Estimates for ideal, clean interfaces

Au(111) on Li3PO4(110) (lithiophosphate structure)
functional: ML-predicted r²SCAN+rVV10
remark: this method failed a lab check: a work of adhesion's change between two substrates
work of separation (WoS): 0.5 J/m^2